Predictions of a model fitted to DFT for materials that may not exist (not simulated directly)

According to ML-DFT (r2SCAN), Ge4Te3Se (Cmc21) has a predicted bandgap energy of 0.55 eV.
At the ML-r2SCAN+rVV10 level, Cd(0001) on CaWO4(001) (scheelite type) (remark: this method failed a lab check) shows an ideal work of separation of 0.35 J m-2.
At the ML-DFT (r2SCAN) level, K3SF (Pm-3m) shows a hole effective mass of 1.96 m₀.
According to ML-r2SCAN+rVV10, Y4Ra3O9 (R32) has an enthalpy of formation of -3.47 eV/atom.
At the ML-r2SCANh level, Al2BeGeN4 (I-42m) shows a static dielectric constant of 8.5.
According to ML-r2SCAN+rVV10 with HSE06 band edges, the orthorhombic Pd2B(101)/hexagonal LiO(11-20) interface, lattice match 3 (remark: this method failed a lab check) has an n-SBH of 2.06 eV.
According to ML-r2SCAN with hybrid band edges, a ML WS2 channel with an a-Mg0.8Al0.2O1.1 dielectric (remark: a learned potential made the glass; this method failed a lab check) has a conduction-band offset ΔEc (Mg0.8Al0.2O1.1 relative to WS2) of 2.69 eV.
According to ML-r2SCAN with HSE06 band edges, TiAl on Ge(001) (remark: this method failed a lab check) has an n-SBH of 0.43 eV.